ML-DFT (r2SCAN) predicts that In3Pd3Mg (0001) in R-3m has a work function of 4.2 eV.